Task: estimate the ML-r2SCAN+rVV10 result for Fe(110) on top of TaN(001) (rock salt type) (remark: this method failed a lab check).
Answer: work of separation 3.5 J/m²

Q: What does ML-DFT (PBEsol) give for monoclinic As3Rh4Sn in C2?
A: The bulk modulus is 167 GPa.

Task: estimate the ML-hybrid DFT (HSE06) result for RbBiSO3 in P-421c.
Answer: estimated band gap 3.2 eV

Task: estimate the ML model of the study of adsorption in HSE06 (starting from r2SCAN's structures) result for a tetragonal ordered FeIn0.2Al0.8(001) slab in P4/mmm.
Answer: adsorption energy of O by HSE06 -0.1 eV